{"formula": "Mn2O8Sr", "sg": "Fddd", "xc": "ML-r²SCAN", "minimum lattice contribution to the thermal conductivity [W m⁻¹ K⁻¹]": 0.98}
{"formula": "CdBr2", "sg": "Pnma", "xc": "ML-r²SCAN+rVV10", "minimum lattice contribution to the thermal conductivity [W m⁻¹ K⁻¹]": 0.322}
{"formula": "Fr2Ni3S4", "sg": "Fmmm", "xc": "ML-r²SCAN+rVV10", "minimum lattice contribution to the thermal conductivity [W m⁻¹ K⁻¹]": 0.392}
{"formula": "P2Se5Sn2", "sg": "P-3m1", "xc": "ML-r²SCAN+rVV10", "minimum lattice contribution to the thermal conductivity [W m⁻¹ K⁻¹]": 0.523}